{"compound": "spinel zirconium(IV) nitride", "method": "ML-DFT-r2SCAN", "lattice contribution to the permittivity ε_latt": 69}
{"compound": "Al2Ga2AsN3", "space_group": "P1", "method": "ML-r2SCAN and r2SCAN+rVV10", "lattice contribution to the permittivity ε_latt": 3.5}